# Machine-learning estimates for materials that may not exist (not simulated directly)

formula & space group & theory & result \\
\hline
MgSn9Se18 & R-3m & ML-r2SCAN+rVV10 & shear modulus 17.1 GPa \\
PtSn2/diamond (111) stack & - & ML-r2SCAN & interfacial energy σ 3.83 J m-2 \\